Machine-learning estimates, not calculations

- ScAl3(100)/K2Te(111) junction: ML-estimated r2SCAN+rVV10 (remark: this method failed a lab check: work of separation) work of separation 0.3 J/m²
- Ni3Si(110)/NbGa3(112) junction: ML-estimated r2SCAN+rVV10 work of separation 4.05 J/m²
- YbSi2(10-11)/MgAu(110) junction: ML-estimated r2SCAN+rVV10 work of separation 1.5 J/m²
- Ti(0001)/BaNbO3(100) junction: ML-estimated r2SCAN+rVV10 work of separation 3.34 J/m²
- TiGe2(001)/PdHg(110) junction: ML-estimated r2SCAN+rVV10 work of separation 2.13 J/m²
- Ru(10-10)/NbSe3(001) junction: ML-estimated r2SCAN+rVV10 work of separation 2.58 J/m²
- Pm-3m YMg(100) on Fm-3m CoSi2(111): ML-estimated r2SCAN+rVV10 work of separation 3.31 J/m²
- ZrSi2(021)/Ta(111) junction: ML-estimated r2SCAN+rVV10 work of separation 4.24 J/m²
- Be(0001)/Bi2O2Te(103) junction: ML-estimated r2SCAN+rVV10 (remark: this method failed a lab check: work of separation) work of separation 1.6 J/m²
- Pm-3m ZrRu(110) on P63/mmc Hf(10-10): ML-estimated r2SCAN+rVV10 work of separation 3.86 J/m²
- NbP(103)/V(110) junction: ML-estimated r2SCAN+rVV10 work of separation 4.62 J/m²
- NdZn(111)/Sc3InN(100) junction: ML-estimated r2SCAN+rVV10 work of separation 2.31 J/m²
- P-43m Cu3VS4(110) on R-3c NdAlO3(11-20): ML-estimated r2SCAN+rVV10 work of separation 0.96 J/m²
- TaGe2(10-10)/hexagonal BN(0001) junction: ML-estimated r2SCAN+rVV10 (remark: this method failed a lab check: work of separation) work of separation 0.66 J/m²
- Cmcm FeAl6(001) on Pnma GeSe(100): ML-estimated r2SCAN+rVV10 (remark: this method failed a lab check: work of separation) work of separation 1.37 J/m²
- MgGeN2(100)/TiS3(001) junction: ML-estimated r2SCAN+rVV10 work of separation 0.58 J/m²